ML-r2SCAN+U gives CaGaFeWO6 in P1 a valence-band density-of-states effective mass of 12 mₑ.
ML-DFT (r2SCAN) predicts that TiBa4GeO8 in P6_222 has a valence-band density-of-states effective mass of 8 mₑ.
ML-r2SCAN+rVV10 gives UTl2O2Cl4 in C2/m a valence-band density-of-states effective mass of 3.8 mₑ.
ML-DFT (r2SCAN) predicts that Pd3Sm3KCs2O9 in P2_1/c has a valence-band density-of-states effective mass of 7 mₑ.
ML-DFT (r2SCAN) gives InSc3S6 in P-43m a valence-band density-of-states effective mass of 2.9 mₑ.
ML-DFT (r2SCAN) gives CaH2P4O12 in P21/c a valence-band density-of-states effective mass of 15 mₑ.
ML-DFT (r2SCAN) gives Sn6TiCs2O15 in P-1 a valence-band density-of-states effective mass of 10 mₑ.
ML-r2SCAN+U gives CLYB in Fm-3m a valence-band density-of-states effective mass of 6 mₑ.
ML-DFT (r2SCAN) predicts that Cs3YF7 in Cm has a valence-band density-of-states effective mass of 12 mₑ.
ML-DFT (r2SCAN) predicts that ScAlTiO5 in Pnnm has a valence-band density-of-states effective mass of 5 mₑ.
ML-DFT (r2SCAN) gives Mg4CsAs3 in P4/mmm a valence-band density-of-states effective mass of 2.5 mₑ.
ML-DFT (r2SCAN) gives BaLi2I4 in Cccm a valence-band density-of-states effective mass of 2.0 mₑ.
ML-r2SCAN+rVV10 predicts that C3H10N10O2 in P-1 has a valence-band density-of-states effective mass of 10 mₑ.
ML-r2SCAN+rVV10 gives VCs2Se2S in P-1 a valence-band density-of-states effective mass of 10 mₑ.
ML-DFT (r2SCAN) gives CuBaTeF in P4/nmm a valence-band density-of-states effective mass of 2.5 mₑ.
ML-r2SCAN+U gives YMnO2(BO3) in P212121 a valence-band density-of-states effective mass of 7 mₑ.
ML-DFT (r2SCAN) predicts that SbBrF2 in Pca2_1 has a valence-band density-of-states effective mass of 3.2 mₑ.
ML-r2SCAN+rVV10 gives C8H10I3NO8Pb in P-1 a valence-band density-of-states effective mass of 4 mₑ.
ML-r2SCAN+rVV10 gives CoPb15S48 in Cm a valence-band density-of-states effective mass of 2.3 mₑ.
ML-r2SCAN+U predicts that RhMnMo2F8 in C2/m has a valence-band density-of-states effective mass of 8 mₑ.
ML-DFT (r2SCAN) gives AgZrSi2H7 in C2 a valence-band density-of-states effective mass of 1.5 mₑ.
ML-DFT (r2SCAN) predicts that Sc3Ge2Bi3Se11 in R32 has a valence-band density-of-states effective mass of 1.3 mₑ.
ML-r2SCAN+rVV10 predicts that RuLiKCl6 in P-31c has a valence-band density-of-states effective mass of 10 mₑ.
ML-HSE06 + spin-orbit coupling gives Bi4Te3Se3 in Cm a valence-band density-of-states effective mass of 0.28 mₑ.